{"compound": "CoNi3Ge2", "space_group": "P-1", "system": "Co and Ni on each other's sites, charge: 0", "method": "ML-DFT-r2SCAN", "close anti-site pair energy [eV]": 0.03}